# Predictions of a model fitted to DFT

- AlGaN2(100) (Pmc21) [wurtzite (11-20)] with an InF3(01-12) (R-3c) overlayer: ML-r2SCAN+rVV10 (remark: this method failed a lab check) W_sep 2.39 J/m2
- (11-21) InGeSbO6 surface (space group P321), from the bulk band edges: ML-HSE06 hybrid DFT ionization potential (IP) 9.02 eV
- Cs4Sn7Ge11 (space group P-1): ML-HSE06 with spin-orbit coupling where it matters, averaged at 300 K, over all directions avg. m_h* at the HSE06 level 0.48 m_0
- Mn5AsAl4 (space group P4/mmm): ML-r2SCAN meta-GGA bulk modulus B 88 GPa
- calcium fluoride (CaF2) (space group I41/amd), migration of the F vacancy, ion charge: -1, path: the easiest: ML-r2SCAN on a learned potential's paths activation energy for migration 0.13 eV
- (310) PrRu4Ge4 surface (space group P42/n): ML-r2SCAN meta-GGA surface formation energy 1.57 J/m2
- amorphous 35.1Sc2O3–64.9ZrO2 (mol%): ML-r2SCAN+rVV10 (remark: a learned potential made the glass) per-atom formation energy -3.73 eV per atom
- crystalline W3MoN4–HfO2 interface: ML-r2SCAN meta-GGA (remark: a learned potential made the glass) unrelaxed W_sep 1.74 J/m2
- monolayer arsenene contacted by 1T-TaSe2: ML-r2SCAN+rVV10 with HSE06 band edges (remark: this method failed a lab check) electron injection barrier 1.26 eV
- Ba3AgGa2 (space group P4/mmm): ML-r2SCAN meta-GGA ΔH_f -0.30 eV per atom
- amorphous 78ZrO2–22P2O5 (mol%): ML-r2SCAN+rVV10 (remark: a learned potential made the glass) volumetric mass density 4.25 g/cc
- Ni3GeGd4O16 (space group C2/m): ML-r2SCAN+U ΔH_f -2.19 eV per atom
- BiSbSe3 (space group P21/c): ML-r2SCAN meta-GGA effective mass (holes) 0.81 m_0
- BaHfN2 (space group Pbca), interstitial N: ML-r2SCAN with HSE06 band edges (remark: further charges may be stable) (+/0) thermodynamic transition level above the valence band edge 0.97 eV
- Cu2ZnSnS4(100) (I-4) with a ZnGeAs2(100) (I-42d) overlayer: ML-r2SCAN+rVV10 (remark: this method failed a lab check) W_sep 1.61 J/m2
- HgPb7 (space group Fm-3m): ML-r2SCAN+rVV10, from the Fermi surface average plasma frequency 6.78 eV
- K2NaHgF6 (space group P21/c): ML-r2SCAN meta-GGA ΔH_f -2.33 eV per atom
- amorphous Al0.52Zr0.48O0.963N0.518: ML-r2SCAN+rVV10 (remark: a learned potential made the glass) per-atom formation energy -2.70 eV per atom
- Tl2As2S6 (space group P21/m): ML-r2SCAN meta-GGA (remark: without LO-TO splitting) top zone-centre optical mode 416 cm^-1
- (0001) AgCoS2 surface (space group P63/mmc): ML-r2SCAN meta-GGA ionization potential (IP) 4.14 eV
- amorphous B58As13Se18Te11: ML-r2SCAN+rVV10 (remark: a learned potential made the glass) volumetric mass density 4.46 g/cc
- Cs2Cd3Te4 (space group Ibam): ML-r2SCAN+rVV10 electron effective mass m* 0.224 m_0
- Sr2LaRh4Sn3 (space group P-4m2): ML-r2SCAN meta-GGA shear elastic modulus 24.9 GPa
- largely disordered TaPb–ZrO2 interface: ML-r2SCAN meta-GGA (remark: a learned potential made the glass; this method failed a lab check) metal gate effective work function 3.93 eV
- (001) V2InGaPd surface (space group Immm): ML-RPBE E_ads of COOH (RPBE) -0.28 eV
- Ba10NiTc3 (space group R-3m), (01-12) surface: ML-r2SCAN meta-GGA vacuum work function 2.21 eV
- amorphous Pt41Si33Ti13Mg13 oxide: an ML model of a learned potential volumetric mass density 3.95 g/cc
- Al0.875Ga0.125As0.9375P0.0625/Si0.0625Ge0.90625Sn0.03125 heterojunction on a (001) Si substrate: ML-HSE06 + spin-orbit coupling (remark: this method failed a lab check) conduction band lineup (second layer measured from the first layer) 0.18 eV
- (001) Nb5Sc3 surface (space group I4/mcm): ML-r2SCAN meta-GGA vacuum work function 3.33 eV
- GaAsP (P fraction 0.25)/Al0.6875Ga0.3125As0.5625P0.4375 heterojunction on a (001) AlAs0.5P0.5 substrate: ML-HSE06 + spin-orbit coupling (remark: this method failed a lab check) conduction band lineup (second layer measured from the first layer) -0.19 eV
- InP/MgSTe (Te fraction 0.5) heterojunction on a (001) GaAs0.25Sb0.75 substrate: ML-HSE06 + spin-orbit coupling (remark: this method failed a lab check) valence band lineup (first layer measured from the second layer) 0.50 eV
- cadmium fluoride (CdF2) (space group Fm-3m), H at an interstitial site (H_{i}), in the growth that favours it most: ML-r2SCAN with HSE06 band edges (remark: further charges may be stable) formation energy ΔE_f with the Fermi level at the center of the bandgap -0.15 eV